Surrogate-model predictions

| Compound | Functional | Remark | W_sep [J/m2] |
|---|---|---|---|
| Pm-3m Fe4N(110) on I4/mcm Pt3Ge(112) | ML-predicted r2SCAN+rVV10 | - | 4.17 |
| Cmce CoGe2(201) on C2/c Ba2ZnO3(001) | ML-predicted r2SCAN+rVV10 | this method failed a lab check: work of separation | 1.07 |
| NaTaO₃(001) covered by CuPd(110) | ML-predicted r2SCAN+rVV10 | this method failed a lab check: a work of adhesion's change between two substrates | 1.09 |
| Ti₂N(110)/CaIn₂P₂(0001) stack | ML-predicted r2SCAN+rVV10 | this method failed a lab check: work of separation | 2.81 |